Surrogate-model predictions for known or invented materials

According to ML-r²SCAN+rVV10 with HSE06 band edges, the rhombohedral RbLaO2 (10-14)/hexagonal WS2 (0001) interface, coincidence cell 2 has a VBO (RbLaO2 − WS2) of 0.18 eV.
According to ML-r²SCAN+rVV10 with HSE06 band edges, the cubic CdTe (110)/trigonal MgAl2C2 (0001) interface has a VBO (CdTe − MgAl2C2) of -0.48 eV.
According to ML-r²SCAN+rVV10 with HSE06 band edges, the hexagonal BN (0001)/monoclinic As2Te3 (001) interface has a VBO (BN − As2Te3) of -1.93 eV.
According to ML-r²SCAN+rVV10 with HSE06 band edges, the rhombohedral SrCN2 (01-12)/cubic GaN (110) interface has a VBO (SrCN2 − GaN) of -0.41 eV.
At the ML-r²SCAN+rVV10 with HSE06 band edges level, the orthorhombic BiNbO4 (010)/rhombohedral NaNO3 (10-11) interface shows a VBO (BiNbO4 − NaNO3) of 1.65 eV.
At the ML-r²SCAN+rVV10 with HSE06 band edges level, Fm-3m BaSe(100) on Fm-3m Cs2PbCl6(111) shows a VBO (BaSe − Cs2PbCl6) of 2.03 eV.
According to ML-r²SCAN+rVV10 with HSE06 band edges, the cubic PbTiO3 (110)/cubic SiC2N4 (111) interface has a VBO (PbTiO3 − SiC2N4) of 0.28 eV.
At the ML-r²SCAN+rVV10 with HSE06 band edges level, the tetragonal AgAlS2 (101)/tetragonal SnF4 (001) interface shows a VBO (AgAlS2 − SnF4) of 4.75 eV.
At the ML-r²SCAN+rVV10 with HSE06 band edges level, R-3m SrCeN2(10-14) on P63mc AlN(11-20) shows a VBO (SrCeN2 − AlN) of 0.25 eV.
At the ML-r²SCAN+rVV10 with HSE06 band edges level, the orthorhombic CaTiO3 (001)/tetragonal Pb2ZrTiO6 (110) [perovskite (100)] interface shows a VBO (CaTiO3 − Pb2ZrTiO6) of -1.14 eV.
At the ML-r²SCAN+rVV10 with HSE06 band edges level, the cubic Cu3VSe4 (110)/tetragonal CdSnAs2 (100) interface shows a VBO (Cu3VSe4 − CdSnAs2) of -0.30 eV.
According to ML-r²SCAN+rVV10 with HSE06 band edges, the cubic SrF2 (110)/cubic LiBr (100) interface has a VBO (SrF2 − LiBr) of -3.32 eV.
According to ML-r²SCAN+rVV10 with HSE06 band edges, the orthorhombic SrN6 (001)/trigonal SrZn2P2 (0001) interface has a VBO (SrN6 − SrZn2P2) of -2.94 eV.
At the ML-r²SCAN+rVV10 with HSE06 band edges level, Fm-3m Ar(110) on P63mc AlN(11-20) shows a VBO (Ar − AlN) of -4.54 eV.
At the ML-r²SCAN+rVV10 with HSE06 band edges level, the rhombohedral Al2O3 (01-12)/cubic BN (110) interface shows a VBO (Al2O3 − BN) of -2.22 eV.
At the ML-r²SCAN+rVV10 with HSE06 band edges level, the tetragonal CaHBr (001)/tetragonal SrMoO4 (001) interface shows a VBO (CaHBr − SrMoO4) of 1.08 eV.
At the ML-r²SCAN+rVV10 with HSE06 band edges level, Fm-3m Na2O(111) on P21/m HfSe3(001) shows a VBO (Na2O − HfSe3) of -0.23 eV.
At the ML-r²SCAN+rVV10 with HSE06 band edges level, the hexagonal CdS (10-10)/orthorhombic YScO3 (001) interface, coincidence cell 2 shows a VBO (CdS − YScO3) of 0.68 eV.
According to ML-r²SCAN+rVV10 with HSE06 band edges, the orthorhombic Ta3N5 (001)/tetragonal Cu2ZnSnS4 (100) interface has a VBO (Ta3N5 − Cu2ZnSnS4) of -0.43 eV.
At the ML-r²SCAN+rVV10 with HSE06 band edges level, the orthorhombic Rb2PtS2 (011)/cubic ZnTe (110) interface shows a VBO (Rb2PtS2 − ZnTe) of 0.93 eV.
According to ML-r²SCAN+rVV10 with HSE06 band edges, the cubic SrS (100)/hexagonal CdSe (11-20) interface has a VBO (SrS − CdSe) of -0.47 eV.
According to ML-r²SCAN+rVV10 with HSE06 band edges, the monoclinic SnNb2O6 (100)/hexagonal MgTe (10-10) interface has a VBO (SnNb2O6 − MgTe) of -0.61 eV.
At the ML-r²SCAN+rVV10 with HSE06 band edges level, the monoclinic BiScO3 (010)/tetragonal CuGaS2 (101) interface, coincidence cell 2 shows a VBO (BiScO3 − CuGaS2) of -2.05 eV.
According to ML-r²SCAN+rVV10 with HSE06 band edges, the cubic MgSe (100)/cubic Li3Sb (100) interface has a VBO (MgSe − Li3Sb) of -2.39 eV.
At the ML-r²SCAN+rVV10 with HSE06 band edges level, the tetragonal CuAlS2 (110)/hexagonal MoTe2 (0001) interface shows a VBO (CuAlS2 − MoTe2) of -1.00 eV.
At the ML-r²SCAN+rVV10 with HSE06 band edges level, Fm-3m BaTe(100) on R-3m SrCeN2(10-14) shows a VBO (BaTe − SrCeN2) of -0.32 eV.
According to ML-r²SCAN+rVV10 with HSE06 band edges, the trigonal MgCl2 (0001)/tetragonal Ba2HfS4 (001) interface has a VBO (MgCl2 − Ba2HfS4) of -4.09 eV.
According to ML-r²SCAN+rVV10 with HSE06 band edges, P63/mmc MoTe2(0001) on R-3 CaPdF6(01-12) has a VBO (MoTe2 − CaPdF6) of 3.45 eV.
According to ML-r²SCAN+rVV10 with HSE06 band edges, the orthorhombic SrZrO3 (001)/cubic Na3OCl (100) interface has a VBO (SrZrO3 − Na3OCl) of -0.49 eV.
At the ML-r²SCAN+rVV10 with HSE06 band edges level, the hexagonal InN (11-20)/cubic CsF (110) interface shows a VBO (InN − CsF) of 3.52 eV.
According to ML-r²SCAN+rVV10 with HSE06 band edges, the triclinic HfZrO4 (001) [baddeleyite (001)]/monoclinic MgWO4 (110) interface has a VBO (HfZrO4 − MgWO4) of 0.50 eV.
According to ML-r²SCAN+rVV10 with HSE06 band edges, R-3m NaYS2(10-14) on P-4m2 AlInP2(100) [zincblende (110)] has a VBO (NaYS2 − AlInP2) of -1.40 eV.